Q: What does ML-r²SCAN+rVV10 give for a trigonal Ta2C(0001)/Ruddlesden-Popper Ba2ZrS4(001) junction (remark: this method failed a lab check)?
A: The interfacial work of separation is 1.82 J/m2.

Task: estimate the ML-r²SCAN+rVV10 result for a cubic CoAl(110)/hexagonal TaB2(10-11) junction (remark: this method failed a lab check).
Answer: interfacial work of separation 3.54 J/m2

Task: estimate the ML-r²SCAN+rVV10 result for Pnma IrGe(011) on Fm-3m SrF2(111) (remark: this method failed a lab check).
Answer: interfacial work of separation 0.47 J/m2

Q: What does ML-r²SCAN+rVV10 give for a zinc-blende ZnTe(110)/rhombohedral PdCoO2(0001) junction (remark: this method failed a lab check)?
A: The interfacial work of separation is 2.57 J/m2.

Q: What does ML-r²SCAN+rVV10 give for a tetragonal TiAl(001)/cubic Cs2SnCl6(100) junction (remark: this method failed a lab check)?
A: The interfacial work of separation is 0.98 J/m2.

Q: What does ML-r²SCAN+rVV10 give for an orthorhombic LaFeO3(100)/orthorhombic InVO4(011) junction (remark: this method failed a lab check)?
A: The interfacial work of separation is 1.55 J/m2.

Task: estimate the ML-r²SCAN+rVV10 result for a tetragonal HfO2(101)/orthorhombic P(010) junction (remark: this method failed a lab check).
Answer: interfacial work of separation 0.45 J/m2

Q: What does ML-r²SCAN+rVV10 give for R-3m Sb(0001) on Pm-3m BaMoO3(100) (remark: this method failed a lab check)?
A: The interfacial work of separation is 0.87 J/m2.

Q: What does ML-r²SCAN+rVV10 give for a cubic FeNi3(110)/cubic Si(111) junction (remark: this method failed a lab check)?
A: The interfacial work of separation is 3.94 J/m2.

Q: What does ML-r²SCAN+rVV10 give for a tetragonal Ti5Te4(110)/trigonal Co2AlSi2(11-20) junction (remark: this method failed a lab check)?
A: The interfacial work of separation is 1.33 J/m2.

Task: estimate the ML-r²SCAN+rVV10 result for Fm-3m ScSe(100) on P-6m2 WN(10-12) (remark: this method failed a lab check).
Answer: interfacial work of separation 2.68 J/m2

Q: What does ML-r²SCAN+rVV10 give for a fcc Pd(111)/orthorhombic PtGe(101) junction (remark: this method failed a lab check)?
A: The interfacial work of separation is 3.34 J/m2.

Task: estimate the ML-r²SCAN+rVV10 result for a cubic BaNbO3(100)/orthorhombic AuSn4(001) junction (remark: this method failed a lab check).
Answer: interfacial work of separation 1.14 J/m2

Task: estimate the ML-r²SCAN+rVV10 result for P-3m1 TiS2(0001) on Cm AlGa3N4(010) [wurtzite (11-20)] (remark: this method failed a lab check).
Answer: interfacial work of separation 0.47 J/m2

Q: What does ML-r²SCAN+rVV10 give for a cubic Cu3TaS4(100)/TiSi2(001) [Fddd] junction (remark: this method failed a lab check)?
A: The interfacial work of separation is 1.38 J/m2.

Task: estimate the ML-r²SCAN+rVV10 result for a monoclinic Nb6C5(11-1)/cubic In2O3(100) junction (remark: this method failed a lab check).
Answer: interfacial work of separation 2.95 J/m2

Q: What does ML-r²SCAN+rVV10 give for a rhombohedral NaTmS2(0001)/A-type Sm2O3(0001) junction (remark: this method failed a lab check)?
A: The interfacial work of separation is 0.43 J/m2.

Q: What does ML-r²SCAN+rVV10 give for P4/nmm LiOH(001) on Fm-3m PbTe(100) (remark: this method failed a lab check)?
A: The interfacial work of separation is 0.23 J/m2.

Task: estimate the ML-r²SCAN+rVV10 result for a WC-type ZrTe(11-20)/orthorhombic NiSi(111) junction (remark: this method failed a lab check).
Answer: interfacial work of separation 2.40 J/m2

Q: What does ML-r²SCAN+rVV10 give for a trigonal TiTe2(0001)/α-SnWO4(010) junction (remark: this method failed a lab check)?
A: The interfacial work of separation is 0.25 J/m2.

Q: What does ML-r²SCAN+rVV10 give for I4/mcm CoSn2(110) on P63/mmc Ru(0001) (remark: this method failed a lab check)?
A: The interfacial work of separation is 3.24 J/m2.

Q: What does ML-r²SCAN+rVV10 give for an α-Al(100)/orthorhombic CaSO4(010) junction, fit 2 (remark: this method failed a lab check)?
A: The interfacial work of separation is 0.25 J/m2.

Q: What does ML-r²SCAN+rVV10 give for a rhombohedral LiRhO2(10-14)/orthorhombic Rb2PtS2(011) junction (remark: this method failed a lab check)?
A: The interfacial work of separation is 0.83 J/m2.

Task: estimate the ML-r²SCAN+rVV10 result for a CsCl-type NdHg(100)/orthorhombic PbZrO3(001) junction (remark: this method failed a lab check).
Answer: interfacial work of separation 2.49 J/m2